Estimated by a model fitted to DFT

Within surrogate r2SCAN+rVV10, an orthorhombic Sr2Si(001)/cubic ZnS(100) stack is found to have a work of separation of 1.56 J m-2.
a monoclinic BiVO4(110)/emplectite BiCuS2(001) stack was studied in surrogate r2SCAN+rVV10, where its work of separation equals 0.45 J m-2.
Within surrogate r2SCAN+rVV10, a hexagonal Be(0001)/tetragonal SrO2(001) stack (remark: this method failed a lab check: work of separation) is found to have a work of separation of 1.81 J m-2.
Within surrogate r2SCAN+rVV10, a cubic Laves phase MgCu2(100)/monoclinic ScNbO4(010) stack (remark: this method failed a lab check: work of separation) is found to have a work of separation of 1.43 J m-2.
Within surrogate r2SCAN+rVV10, a trigonal Ta2C(0001)/monoclinic Ta6S(10-1) stack is found to have a work of separation of 4.45 J m-2.
Within surrogate r2SCAN+rVV10, I-42d CuPN2(100) on C2/m Ga4GeO8(20-1) is found to have a work of separation of 0.93 J m-2.
a rhombohedral HgIn(01-12)/hexagonal Sr(0001) stack was studied in surrogate r2SCAN+rVV10, where its work of separation equals 1.64 J m-2.
P63/mmc Ru(0001) on R-3m AgInO2(01-12) was studied in surrogate r2SCAN+rVV10 (remark: this method failed a lab check: work of separation), where its work of separation equals 1.94 J m-2.
an orthorhombic P2O5(100)/tetragonal InGaP2(100) [zincblende (110)] stack was studied in surrogate r2SCAN+rVV10, where its work of separation equals 0.26 J m-2.
Ga(010) on Sn-ended Zr2SnC(0001) (211 MAX structure) was studied in surrogate r2SCAN+rVV10 (remark: this method has passed no lab check, and failed one on pairs that react), where its work of separation equals 1.85 J m-2.
a cubic TiN(100)/cubic YSe(100) stack was studied in surrogate r2SCAN+rVV10, where its work of separation equals 1.02 J m-2.
a tetragonal PrOI(001)/tetragonal CaMoO4(001) stack was studied in surrogate r2SCAN+rVV10, where its work of separation equals 0.25 J m-2.
a monoclinic TiO(001)/body-centered cubic V(110) stack was studied in surrogate r2SCAN+rVV10, where its work of separation equals 3.63 J m-2.
a hexagonal BaAg5(10-10)/trigonal BaMg2P2(0001) stack was studied in surrogate r2SCAN+rVV10 (remark: this method failed a lab check: work of separation), where its work of separation equals 1.16 J m-2.
Within surrogate r2SCAN+rVV10, a tetragonal YSi2(001)/tetragonal NbAs(001) stack is found to have a work of separation of 3.66 J m-2.
Within surrogate r2SCAN+rVV10, P-3m1 BaMg2Sb2(0001) on F-43m LiAlGe(110) is found to have a work of separation of 0.89 J m-2.
Within surrogate r2SCAN+rVV10, a tetragonal TiH2(101)/rhombohedral NiS(02-21) stack is found to have a work of separation of 1.88 J m-2.
Within surrogate r2SCAN+rVV10, a face-centered cubic Al(111)/cubic ZrRu(100) stack is found to have a work of separation of 4.93 J m-2.
Pnma Ni3B(010) on Cmcm NiB(111) was studied in surrogate r2SCAN+rVV10, where its work of separation equals 4.77 J m-2.
a cubic MgSe(100)/orthorhombic BiInO3(100) stack was studied in surrogate r2SCAN+rVV10, where its work of separation equals 0.91 J m-2.
Within surrogate r2SCAN+rVV10, a tetragonal PdHg(101)/monoclinic Co2Al9(001) stack is found to have a work of separation of 2.78 J m-2.
Within surrogate r2SCAN+rVV10, the Ga(010)/TiSi-terminated Ti5Si3(10−11) interface (remark: this method has passed no lab check, and failed one on pairs that react) is found to have a work of separation of 2.8 J m-2.
a tetragonal K2HgO2(001)/orthorhombic Sc2S3(001) stack was studied in surrogate r2SCAN+rVV10, where its work of separation equals 0.52 J m-2.
Within surrogate r2SCAN+rVV10, Im-3m K(110) on Cmcm TaB(001) is found to have a work of separation of 0.98 J m-2.
the Mg(0001)/SrO-terminated SrTiO3(001) interface was studied in surrogate r2SCAN+rVV10 (remark: this method failed a lab check: a work of adhesion's change between two substrates), where its work of separation equals 0.68 J m-2.
Within surrogate r2SCAN+rVV10, Pm-3m VIr3(100) on P63mc GaN(10-10) (remark: this method failed a lab check: work of separation) is found to have a work of separation of 3.29 J m-2.
a cubic Si(110)/monoclinic Sr2B2O5(001) stack was studied in surrogate r2SCAN+rVV10, where its work of separation equals 1.25 J m-2.
Within surrogate r2SCAN+rVV10, CuPd(110) on Ti-ended Ti2SC(0001) (211 MAX structure) (remark: this method has passed no lab check, and failed one on pairs that react) is found to have a work of separation of 4.65 J m-2.
Within surrogate r2SCAN+rVV10, I4/mcm Cr5B3(112) on Pmmn CuTe(001) is found to have a work of separation of 2.37 J m-2.
a CuAu-type NbIr(100)/Cu3Au-type HfIr3(111) stack was studied in surrogate r2SCAN+rVV10, where its work of separation equals 4.98 J m-2.
Within surrogate r2SCAN+rVV10, the Zn(0001)/MgTiO3(10−14) interface (remark: this method failed a lab check: a work of adhesion's change between two substrates) is found to have a work of separation of 0.56 J m-2.
Within surrogate r2SCAN+rVV10, a hexagonal AuSn(10-10)/tetragonal Pb2ZrTiO6(110) [perovskite (100)] stack (remark: this method failed a lab check: work of separation) is found to have a work of separation of 0.69 J m-2.